# Estimates from a network trained on simulations (not first-principles results)

With ML-r2SCAN+rVV10 shifted to the HSE06 gap, we obtain for Tm2S3 in Fddd a η_max of an ideal 0.5 μm thick solar cell (direct transitions only) of 2.0 %.